Machine-learning estimates, not calculations

wurtzite BeO (P6<sub>3</sub>mc), fluorine at an interstitial site neighboring a potassium substitutional on beryllium | ML-predicted hybrid DFT (HSE06) | binding energy (positive if they attract) (K_Be(+1) + F_i(+1) → K_Be–F_i(+2)) 1.38 eV
A-La<sub>2</sub>O<sub>3</sub>, phosphorus substitutional on lanthanum neighboring a carbon substitutional on lanthanum | ML-predicted hybrid DFT (HSE06) (remark: shallow levels aren't counted) | transition level above valence band (-3/-5) 4.54 eV
wurtzite ZnO (P6<sub>3</sub>mc), lithium at an interstitial site neighboring an iron substitutional on zinc | estimated hybrid DFT (HSE06) | binding energy (positive if they attract) (Fe_Zn(0) + Li_i(+1) → Fe_Zn–Li_i(+1)) 0.09 eV
diamond cubic Si (Fd-3m), interstitial Co next to interstitial Ni | ML-estimated hybrid DFT (HSE06) (remark: shallow levels aren't counted) | transition level above valence band (+1/0) 1.02 eV
wurtzite GaN, scandium substitutional on gallium neighboring a niobium substitutional on gallium | ML-estimated hybrid DFT (HSE06) | binding energy (positive if they attract) (Nb_Ga(+1) + Sc_Ga(0) → Nb_Ga–Sc_Ga(+1)) 0.24 eV
monoclinic ZrO<sub>2</sub> (P2<sub>1</sub>/c), fluorine at an interstitial site neighboring an indium substitutional on zirconium | ML-hybrid DFT (HSE06) (remark: shallow levels aren't counted) | transition level above valence band (0/-2) 1.69 eV
zinc-blende BAs, interstitial calcium (Ca<sub>i</sub>) diffusion, q=+2 | ML-DFT (r2SCAN) | migration barrier 1.94 eV
Sc2O3 (Ia-3), La migration by the interstitial mechanism, bixbyite, charge +3 | ML-predicted hybrid DFT (HSE06) | migration barrier 2.23 eV
Y2O3 (Ia-3), Si migration by the vacancy mechanism, bixbyite, on O's site, paired with a vacancy of O, charge 0 | estimated hybrid DFT (HSE06) | migration barrier 2.47 eV
wurtzite AlN (P63mc), Hf on Al's site next to Mo on Al's site | surrogate hybrid DFT (HSE06) (remark: shallow levels aren't counted) | transition level above valence band (0/-1) 4.77 eV
tetragonal SrTiO<sub>3</sub> (I4/mcm), zirconium substitutional on strontium neighboring a magnesium substitutional on titanium | surrogate hybrid DFT (HSE06) (remark: shallow levels aren't counted) | transition level above valence band (0/-1) 3.28 eV
ZnSe (F-43m), S migration by the vacancy mechanism, zinc-blende, on Se's site, paired with a vacancy of Se, charge -2 | ML-DFT (r2SCAN) | migration barrier 2.47 eV
zinc-blende ZnTe, interstitial phosphorus (P<sub>i</sub>) diffusion, q=-1 | ML-predicted hybrid DFT (HSE06) | migration barrier 0.71 eV
diamond-cubic C, interstitial cadmium (Cd<sub>i</sub>) diffusion, q=0 | surrogate hybrid DFT (HSE06) | migration barrier 4.31 eV
monoclinic Ga<sub>2</sub>O<sub>3</sub>, gallium on the oxygen site neighboring a fluorine substitutional on oxygen | surrogate hybrid DFT (HSE06) (remark: shallow levels aren't counted) | transition level above valence band (+2/+1) 2.67 eV
β-Si<sub>3</sub>N<sub>4</sub>, oxygen at an interstitial site neighboring a gallium substitutional on nitrogen | ML-predicted hybrid DFT (HSE06) (remark: shallow levels aren't counted) | transition level above valence band (+4/+3) 0.19 eV
α-quartz SiO<sub>2</sub>, oxygen-vacancy-assisted migration of oxygen-site bromine, q=+1 | estimated hybrid DFT (HSE06) | migration barrier 5.11 eV
zinc-blende GaAs (F-43m), chromium at an interstitial site neighboring a hafnium substitutional on gallium | estimated hybrid DFT (HSE06) (remark: shallow levels aren't counted) | transition level above valence band (+2/+1) 0.59 eV
rhombohedral LaAlO<sub>3</sub>, zirconium substitutional on lanthanum neighboring a gallium substitutional on lanthanum | ML-estimated hybrid DFT (HSE06) | binding energy (positive if they attract) (between neutral defects) 0.32 eV
ordered Hf<sub>0.5</sub>Zr<sub>0.5</sub>O<sub>2</sub> (Pc), yttrium substitutional on hafnium neighboring a germanium substitutional on zirconium, modeled as an ordered alloy | estimated hybrid DFT (HSE06) (remark: shallow levels aren't counted) | transition level below conduction band (+1/0) 4.94 eV
α-Al2O3 (R-3c), C on Al's site next to K on Al's site | ML-estimated hybrid DFT (HSE06) | binding energy (positive if they attract) (C_Al(-1) + K_Al(-2) → C_Al–K_Al(-3)) 0.45 eV
TaC (Fm-3m), P migration by the vacancy mechanism, rock-salt, on Ta's site, paired with a vacancy of Ta | ML-predicted DFT (r2SCAN) | migration barrier 4.46 eV
CoSi2 (Fm-3m), Mg migration by the vacancy mechanism, fluorite-type, on Si's site, paired with a vacancy of Si | ML-estimated DFT (r2SCAN) | migration barrier 1.91 eV
alpha-SnO (P4/nmm), carbon at an interstitial site neighboring a titanium substitutional on tin | ML-estimated hybrid DFT (HSE06) | binding energy (positive if they attract) (Ti_Sn(0) + C_i(0) → Ti_Sn–C_i(0)) 0.42 eV
monoclinic HfO<sub>2</sub>, calcium substitutional on hafnium neighboring an arsenic substitutional on oxygen | ML-hybrid DFT (HSE06) | binding energy (positive if they attract) (As_O(+5) + Ca_Hf(0) → As_O–Ca_Hf(+5)) 3.04 eV
cubic InP (F-43m), nickel at an interstitial site neighboring a phosphorus vacancy | ML-hybrid DFT (HSE06) | binding energy (positive if they attract) (v_P(+1) + Ni_i(0) → v_P–Ni_i(+1)) 0.78 eV
diamond-cubic Ge (Fd-3m), Sb on Ge's site next to interstitial Cu | estimated hybrid DFT (HSE06) (remark: shallow levels aren't counted) | transition level above valence band (+2/0) 0.64 eV
cubic GaP, tin substitutional on gallium neighboring a molybdenum substitutional on gallium | surrogate hybrid DFT (HSE06) | binding energy (positive if they attract) (Mo_Ga(0) + Sn_Ga(+1) → Mo_Ga–Sn_Ga(+1)) 0.05 eV
2H-WS<sub>2</sub>, silicon substitutional on tungsten neighboring a rhenium substitutional on tungsten | ML-hybrid DFT (HSE06) (remark: shallow levels aren't counted) | transition level above valence band (0/-1) 0.23 eV
InGaZnO<sub>4</sub> (indium gallium zinc oxide) (P2/m), fluorine at an interstitial site neighboring an arsenic substitutional on indium, modeled as an ordered alloy | ML-predicted hybrid DFT (HSE06) | binding energy (positive if they attract) (As_In(+2) + F_i(0) → As_In–F_i(+2)) 0.23 eV
cuprite Cu<sub>2</sub>O, chromium at an interstitial site neighboring a gallium substitutional on copper | estimated hybrid DFT (HSE06) (remark: shallow levels aren't counted) | transition level below conduction band (+1/0) 0.39 eV
zinc-blende Si<sub>0.5</sub>Ge<sub>0.5</sub>, scandium substitutional on germanium neighboring a sulfur substitutional on germanium, modeled as an ordered alloy | ML-hybrid DFT (HSE06) | binding energy (positive if they attract) (S_Ge(+1) + Sc_Ge(-1) → S_Ge–Sc_Ge(0)) 0.61 eV